crystal	symmetry	method	conduction-band effective mass [m_0]
C₄H₉CuNO₃	P2₁/c	ML-r2SCAN+rVV10	24.6
C4H6NaN3O3S	P-1	ML-r2SCAN+rVV10	6.9
SrCrHg(PO₄)₃	R3c	ML-r2SCAN+U	2.43
Mg₉Ni₆O₁₆	P1	ML-r2SCAN+U	9.1
C₈H₁₆B₂CaN₄	Ccce	ML-r2SCAN+rVV10	2.68
TlIn₂Ga₂O₆(AsO₄)	P-1	ML-r2SCAN+rVV10	0.29
La₂ZrO₅	C2/c	ML-DFT (r2SCAN)	1.14
EuHP4O12	P-1	ML-DFT (r2SCAN)	34
KMgF₃	Pnma	ML-DFT (r2SCAN)	0.53
Rb₂CaSnO₄	I-4	ML-DFT (r2SCAN)	0.47
C₁₀H₁₃BiBr₂O₂	P-1	ML-r2SCAN+rVV10	4.3
Mg2InNbN4	I-42m	ML-r2SCAN+rVV10	0.47